Wherever a method is named below, the value is a machine-learned estimate of what it would give, not a calculation or measurement. Some random noise has been added.

Question: For Re(0001) on MoC(10-10) (tungsten carbide structure) with Zr at a dose of 1.1e15 cm^-2 between them (remark: this method has passed no lab check, and failed one on pairs that react), what is the separation energy per unit area (after relaxation, impurity kept on the side that minimizes the energy) in surrogate r2SCAN+rVV10? Answer: 5.1 J/m².
The surrogate r2SCAN prediction for the interfacial work of separation of the interface between Mg(0001) and anti-rutile-type Ti2N(111) containing C at an areal density of 12.5 nm^-2 (remark: not checked against measurements) is 1.9 J/m2.
If you need the separation energy per unit area (after relaxation, impurity kept on the side that minimizes the energy) for CuAu(101) in contact with tetragonal zirconia-type HfO2(101) across an interface containing a sheet density of 3.3e14 C atoms per cm² (remark: this method failed a lab check: a work of adhesion's change between two substrates), surrogate r2SCAN+rVV10 gives about 1.0 J/m2.
The predicted work of separation for Rh(111) bonded to ZrO2(-111) (baddeleyite structure) with 1.4e15 B atoms per square centimetre in between (remark: not checked against measurements), using surrogate r2SCAN, is 1.2 J/m2.
For Cr(110) in contact with scheelite-type PbWO4(101) across an interface containing F at 5.6 atoms per nm² (remark: this method failed a lab check: a work of adhesion's change between two substrates), the relaxed work of separation (impurity left on the energetically preferred surface) expected from surrogate r2SCAN+rVV10 is 0.8 J/m².
The short answer is that the surrogate r2SCAN relaxed work of separation (cost per unit area of detaching the film, with the impurity on the more favourable face) for Cr(110)/α-cristobalite-type SiO2(111) with H at 1/4 monolayer coverage between film and substrate (remark: not checked against measurements) is 0.7 J/m².
For the film-substrate work of separation (including relaxation, with the impurity remaining on the surface where it is more stable) for a layer of CuZn(110) on a substrate of CuAl2-type Ni2B(101) with S at 6.3 atoms per nm² sandwiched between them (remark: this method has passed no lab check, and failed one on pairs that react), the surrogate r2SCAN+rVV10 value is about 1.4 J/m2.
The surrogate r2SCAN number for the work of separation after relaxation of Zr(0001) on Hf-ended HfB2(0001) (aluminium diboride structure) with Zr at an areal density of 6.7 nm^-2 between them (remark: not checked against measurements) is 3.89 J/m2.
